Machine-learning estimates for known or invented materials

| Formula | Space group | Functional | Compression modulus [GPa] |
|---|---|---|---|
| trigonal Mg3Sn3As2I12 | P3m1 | ML-r2SCAN+rVV10 | 18.3 |
| hexagonal Sc2TiC3 | P63/mmc | ML-r2SCAN | 183 |
| tetragonal NbPd5Ag2 | I4/mmm | ML-r2SCAN | 165 |
| trigonal SnP4Li7 | P-3m1 | ML-r2SCAN | 45.2 |
| rhombohedral Rb2Na2ZnP2 | R-3m | ML-r2SCAN | 19.3 |
| orthorhombic YGe | Cmcm | ML-r2SCAN | 86 |
| hexagonal CaZn | P63/mmc | ML-r2SCAN | 30.7 |
| Y2Mg2Sc16GeRh2 | P-6m2 | ML-r2SCAN | 61 |
| monoclinic La4GeAsTe2 | P2/m | ML-r2SCAN+rVV10 | 62 |
| rhombohedral AcCo5GeAs2 | R-3m | ML-r2SCAN | 116 |
| cubic Ba2ScAsO6 | Fm-3m | ML-r2SCAN | 161 |
| monoclinic ScZrNiCr2 | C2/m | ML-r2SCAN | 96 |
| tetragonal Mg4NiZn | I4/mcm | ML-r2SCAN | 56 |
| rhombohedral Sc8P3OS4 | R-3m | ML-r2SCAN | 107 |
| tetragonal Ba4CuP2Pd4Au4 | I4/mmm | ML-r2SCAN | 67 |
| monoclinic Al2PuCl8 | C2/c | ML-r2SCAN+rVV10 | 13.1 |
| monoclinic Bi3O4Cl | P2/c | ML-r2SCAN | 36.8 |
| RbC4O4N3H2 | P21/c | ML-r2SCAN | 19.9 |
| rhombohedral ZrOS | R3m | ML-r2SCAN+rVV10 | 130 |
| rhombohedral TiRhBe2 | R-3m | ML-r2SCAN | 168 |
| hexagonal Ti2Au3C | P63/mmc | ML-r2SCAN+rVV10 | 174 |
| Mn5Co2NiIr2 | Pm | ML-r2SCAN | 163 |
| rhombohedral Mg2Pd4BiSb | R-3m | ML-r2SCAN | 109 |
| cubic Ti15Nb5Cu10Ir18Pt12 | P-43m | ML-r2SCAN | 243 |